Surrogate-model predictions

We ran surrogate r2SCAN+rVV10 on a film of yttrium monoselenide (100) on strontium hafnate (010) (remark: this method failed a lab check: work of separation) and found that its work of separation is 1.4 J/m². We ran surrogate r2SCAN+rVV10 on a film of titanium trisulfide (10-1) on BaAu2O4(112) and found that its work of separation is 1.8 J/m².